monoclinic Ca5PdSe6(111) surface (#12), from the bulk band edges | ML-HSE06 | ionization potential: 5.21 eV
monoclinic Mg6In27As4P27(112) surface (#12), from the bulk band edges | ML-r2SCAN+rVV10 | ionization potential: 5.24 eV
monoclinic FePS(001) surface (#14), from the bulk band edges | ML-HSE06 | ionization potential: 5.96 eV
triclinic Na12B3N7(02-1) surface (#1), from the bulk band edges | ML-HSE06 | ionization potential: 2.57 eV